# Neural-network predictions for known or invented materials

AuGa2–AlGaN2(10-10) interface; ML-r²SCAN; interface energy: 1.37 J/m²